Approximate values: calculated results with some random noise added.

Turning to B in place of Al, Ga or In at the interface of In0.5Al0.5P on In0.5Ga0.5P(001) (1.55×10¹⁴ per cm²), the approximate HSE06 hybrid DFT energy at the Ga site in the second atomic layer of In0.5Ga0.5P relative to the main interface site amounts to about -0.01 eV.
The energy change on moving from the main interface site to an interstitial site in the bulk of silicon that approximate r2SCAN meta-GGA assigns to interstitial F at the Si/Si0.75Ge0.25(001) interface (2D concentration of 1.66×10¹⁴ atoms per cm²) (remark: the alloy is an ordered stand-in) is 0.0 eV.
In the case of Ge on (111) Si with B substitution for either Ge or Si at the interface (2D concentration of 1.95×10¹⁴ atoms per cm²), the relative energy when substituting for Si in the bulk-like region of Si (main interface site = 0) from approximate HSE06 hybrid DFT is 0.48 eV.
The approximate HSE06 hybrid DFT number for the relative energy E_rel at the arsenic site in the 1st atomic plane of GaAs (main interface site taken as zero) of the Bi-on-As substitutional defect at the interface of Al0.5Ga0.5As on (001)-oriented GaAs (2D concentration of 1.56×10¹⁴ atoms per cm²) is 0.1 eV.
Result for Be substituting for Ga or In at the In0.5Ga0.5As/InP(001) interface (2D concentration of 1.43×10¹⁴ atoms per cm²), approximate HSE06 hybrid DFT level, relative energy E_rel at the indium site in the 1st atomic plane of InP (main interface site taken as zero): about 0.07 eV.
Question: For an interfacial Sn_Ge or Sn_Si defect in the Si0.5Ge0.5/Si(111) heterostructure (2D concentration of 1.95×10¹⁴ atoms per cm²) (remark: the alloy is an ordered stand-in), what is the energy at the Ge site in bulk Si0.5Ge0.5 relative to the main interface site in approximate HSE06 hybrid DFT? Answer: about 0.0 eV.
Within the approximate HSE06 hybrid DFT approximation, the interfacial interstitial energy relative to the main interface site for Li as an interstitial at the interface of Si0.75Ge0.25 on Si(001) (1.69×10¹⁴ per cm²) (remark: the alloy is an ordered stand-in) takes the value 0.01 eV.
The energy at the Si site in the second atomic layer of Si0.75Ge0.25 relative to the main interface site for an interfacial Mg_Ge or Mg_Si defect in the Si0.75Ge0.25/Si(001) heterostructure (2D concentration of 1.69×10¹⁴ atoms per cm²) (remark: the alloy is an ordered stand-in), according to approximate r2SCAN meta-GGA, is about 0.0 eV.
Method: approximate r2SCAN meta-GGA; property: relative energy E_rel at the arsenic site in the 1st atomic plane of GaAs (main interface site taken as zero); structure: Se in place of As or P at the interface of In0.5Ga0.5P on GaAs(001) (1.56×10¹⁴ per cm²); value: about 0.1 eV.
Within the approximate HSE06 hybrid DFT approximation, the energy of an interstitial in GaAs away from the interface, relative to the main interface site for an interstitial copper impurity at the film-substrate interface of GaAs on Ge(001) (2D concentration of 1.55×10¹⁴ atoms per cm²) (remark: another sort of site lies lower) takes the value about 0.3 eV.
Next is Mg substituting for Al or Ga at the AlN/GaN(0001) interface (2D concentration of 2.85×10¹⁴ atoms per cm²), where approximate HSE06 hybrid DFT puts the energy at the Al site in bulk AlN relative to the main interface site at 0.2 eV.
Going by approximate r2SCAN meta-GGA, the energy at the substitutional site in the sixth Si atomic layer relative to the main interface site for B in place of Ge or Si at the interface of Ge on Si(111) (1.95×10¹⁴ per cm²) should be 0.46 eV.
The entry for an interfacial N_Ge or N_Si defect in the Si0.5Ge0.5/Si(111) heterostructure (2D concentration of 1.95×10¹⁴ atoms per cm²) (remark: another sort of site lies lower; the alloy is an ordered stand-in) records the approximate r2SCAN meta-GGA energy on the substitutional site in the first atomic layer of Si relative to the main interface site as 0.14 eV.
